compound  symmetry  case  theory  remark  result
Mn3TlCdTcI11  P21, #4  -  ML-r²SCAN+U+rVV10  -  hole mass 2.44 m_e
amorphous Si0.48Ta0.37Al0.15O2.11  -  -  ML-HSE06  a learned potential made the glass  estimated gap with tail states 4.94 eV
MgTi2O2(PO4)2  P21/c  Li on Mg's site  ML-HSE06  further charges may be stable  transition level above valence band (0/-1) 1.01 eV
AlN(11-20)/MoSe2(0001), coincidence cell 2  -  -  ML-r²SCAN+rVV10 with HSE06 band edges  -  valence offset (film less substrate) -1.33 eV
TlSc3(BO3)4  R32, #155  -  ML-r²SCAN+rVV10  -  bulk modulus 167 GPa
GaP(110)/Cu2S(100) interface  -  -  ML-r²SCAN+rVV10  this method failed a lab check  work of separation 0.79 J/m²
amorphous Zn0.56Ga0.31In0.13O1.22  -  -  ML-r2SCAN  a learned potential made the glass  static dielectric constant 12.8
stack of two ThO2 monolayers  -  -  ML-r²SCAN+rVV10  this method failed a lab check  work of separation 0.444 J/m²
amorphous Al73La27 oxide  -  -  ML-r²SCAN with HSE06's shift  a learned potential made the glass; this method failed a lab check  estimated Tauc gap 6.09 eV
Rh2BiSb (rhodium bismuth antimonide)  P-6m2, #187  (21-30) facet  ML-r²SCAN+rVV10  -  surface energy 1.32 J/m²
ZrOs/Ga2AsSb(001) stack  -  -  ML-r2SCAN  -  interface energy 0.56 J/m²
amorphous NbKOxNy (Nb:K = 78:22, O:N = 84:16)  -  -  ML-r²SCAN+rVV10  a learned potential made the glass  formation energy -2.54 eV/atom